Learned estimates of DFT results for materials that may not exist (not simulated directly)

InPd2Tb2 (space group P4/mbm), (2 0 1) facet by an ML model of the study of adsorption in HSE06 (starting from r2SCAN's structures) -> hydrogen adsorption energy calculated with the HSE06 hybrid functional -0.54 eV